Surrogate-model predictions for known or invented materials:

With ML-r2SCAN+SOC, we obtain for Cs2InSb2 (space group Pnma) a conduction-band spin splitting Δ_c of 0.0 meV.

Calculations on Ba₃Te₂S (space group Imm2) with ML-DFT (r2SCAN) yield a calculated density of 4.67 g/cm^3.

Calculations on Mn₃Pd₁₂Te (space group P4/mmm) with ML-DFT (r2SCAN) yield an rms band velocity at the Fermi level of 3.21 ×10⁵ m/s.

With ML-DFT (r2SCAN), we obtain for Hf₆Th₂GeO₁₇ (space group P4₂/mmc) a Fröhlich polaron coupling constant for holes of 3.9.

Calculations on KRbNaPb₂ClF₆ (space group R3) with ML-DD-r2SCANH with spin-orbit coupling yield a DD-r2SCANH minimum direct gap minus fundamental gap of 0.036 eV.

With ML-DFT (r2SCAN), we obtain for YIr₃Ga₂ (space group P6/mmm) a single-crystal elastic constant C12 of 112 GPa.

With ML-DFT (r2SCAN), we obtain for Y₂PtZn₂ (space group C2/m) a single-crystal elastic constant C66 of 28.2 GPa.

With ML-DFT (r2SCAN), we obtain for SrCu₄Se₃ (space group Cmcm) a CB1–CB2 separation of 0.70 eV.

With ML-DFT (r2SCAN), we obtain for Ag₃Ga (space group Imm2) a reflectance at 633 nm of 78.6 %.

Calculations on MgCaGa₂N₂ (space group P4mm) with ML-DFT (r2SCAN) yield a 400–700 nm absorption cross section per volume of a sphere in water in the small-particle limit of 27.7 μm²/μm³.

Calculations on CeHf7O16 (space group P1) with ML-DFT (r2SCAN) yield a total integrated IR intensity of 26666 km/mol.

With ML-r2SCAN+rVV10 and r2SCAN, we obtain for BaAl₂Te₂Se₂ (space group Cccm) a polaron effective mass m_p* (holes) of 1.08 m_0.

With ML-DFT (r2SCAN), we obtain for K₄Be₄Si₆Bi₂O₂₁ (space group Cc) a universal elastic anisotropy index of 0.29.

With ML-DFT (r2SCAN), we obtain for ScRuZn3 (space group Pm-3m) a DOS(E_F) of 0.444 per eV per atom.

With ML-DFT (r2SCAN), we obtain for NbPdPt₂ (space group Amm2) an rms band velocity at the Fermi level of 3.82 ×10⁵ m/s.

Calculations on YMnAlSi2 (space group P-3m1) with ML-DFT (r2SCAN) yield a reflectivity at the dip wavelength of 44.7 %.